Q: What does ML-r2SCAN+rVV10 give for F-43m AlP(110) on I4mm BaSrTi2O6(110) [perovskite (100)]?
A: The interface dipole (ID) is 1.34 eV.

Q: What does ML-r2SCAN+rVV10 give for Pnma CaZrO3(100) on P-3m1 SnS2(0001)?
A: The interface dipole (ID) is 0.20 eV.

Q: What does ML-r2SCAN+rVV10 give for P-4m2 HgCdTe2 (100) [zincblende (110)] on top of F-43m GaN (110)?
A: The interface dipole (ID) is -0.11 eV.

Task: estimate the ML-r2SCAN+rVV10 result for Fm-3m Cu (110) on top of F-43m ScNiSb (110), coincidence cell 2.
Answer: interface dipole (ID) 0.54 eV